Approximate values: calculated results with some random noise added.

For reference, the approximate HSE06+SOC VBM of InAs0.9375Sb0.0625 relative to GaSb for the junction between InAsSb (Sb fraction 0.0625) and GaSb, (001) orientation, at the in-plane lattice constant of GaSb is -0.6 eV.
The E_form(vacancy) obtained with approximate r²SCAN for the molybdenum–vacancy pair moving on the aluminum sublattice in Al is 0.53 eV.
Approximate HSE puts the solute segregation energy ΔE_seg referenced to a bulk-like site in Si for substitutional Be on Ge or Si sites at the Ge/Si(001) interface (areal density 1.69 × 10¹⁴ cm⁻²) at -1.1 eV.
The predicted CBM of WSSe relative to Mo0.75W0.25Te2 for a WSSe/Mo0.75W0.25Te2 heterobilayer, using approximate r²SCAN+rVV10 with HSE06 band edges, is about 0.17 eV.
Applied to interstitial magnesium diffusion in garnet Y3Al5O12 (+2 charge state), approximate r²SCAN gives the 3D migration barrier as about 0.65 eV.
Our approximate HSE estimate of the interface segregation energy with respect to a bulk-like site in Si0.75Ge0.25 for Mg replacing Ge or Si at the interface between Si0.75Ge0.25 and the Si(110) substrate (areal density 1.19 × 10¹⁴ cm⁻²) (remark: another sort of site lies lower; the alloy is an ordered stand-in) is about 0.1 eV.
The approximate HSE result for the interface segregation energy with respect to a bulk-like site in Si0.25Ge0.75 of the Ge/Si0.25Ge0.75(001) heterojunction with Na incorporated interstitially at the interface (areal density 1.59 × 10¹⁴ cm⁻²) (remark: the alloy is an ordered stand-in) is 0.1 eV.
Note that the approximate HSE VBM of Si0.5Ge0.5 relative to Si for the Si0.5Ge0.5-on-Si(001) heterojunction (remark: the alloy is an ordered stand-in) is about 0.5 eV.
Our approximate HSE estimate of the pairing energy for (Mo_{W}–H_{i})[1+] formed from Mo_{W}[0] + H_{i}[1+] (> 0 is attractive) for Mo_{W}–H_{i} in 2H-WSe2 (P63/mmc) is 0.45 eV.
In the approximate HSE06+SOC description of the junction between AlAs and ZnMgS (Zn fraction 0.1875), (110) orientation, at the in-plane lattice constant of Ge (remark: this method failed a lab check: barrier for electrons), the CBM of Zn0.1875Mg0.8125S relative to AlAs is about 0.1 eV.
Approximate r²SCAN (VASP, relaxed, k points: 3) E_seg relative to the bulk for B in a void of the film (site 1, with 2 Ti and 4 Si as neighbours) at a contact of amorphous Ti0.50Si0.50 on Si, wide sample 8: about -0.36 eV.
Turning to F_{O}–Mg_{Hf} in baddeleyite-type HfO2, the approximate r²SCAN energy of the lowest-lying structure found with net charge -1 and pair distance 4.28 Å, referenced to the closest pair amounts to about 0.54 eV.
Evaluating the electron SBH shift for the In-doped a-Ti0.33(Si,Ge)0.67/Si0.5Ge0.5 interface (sample 2, dopant on Si site 2 in layer 1, coordination 1 Ti + 2 Ge + 2 Si) with approximate HSE06 (VASP, unrelaxed, k points: 2) gives 0.1 eV.
Question: For interstitial hafnium diffusion in corundum Al2O3 (+2 charge state), what is the migration energy (E_m) parallel to [0 0 1] in approximate HSE? Answer: 2.59 eV.
The entry for Ta_{Zr}–V_{O} in monoclinic ZrO2 (P21/c) records the approximate r²SCAN metastable (2-/1-) level relative to the valence band maximum as about 4.33 eV.
According to approximate r²SCAN, the (0 1 0) in-plane migration barrier (upper bound) for H migration by the interstitial mechanism in HfO2 (Pca21, polar orthorhombic, charge +1) equals 0.8 eV.
Checked the approximate HSE06+SOC VBM of CdS relative to Zn0.8125Mg0.1875S0.375Te0.625 for the junction between CdS and Zn0.8125Mg0.1875S0.375Te0.625, (001) orientation, at the in-plane lattice constant of InP and got -1.20 eV.
